monolayer HfS2 on Re(0001); ML-r2SCAN+rVV10 with HSE06 band edges (remark: this method failed a lab check); electron barrier: 0.32 eV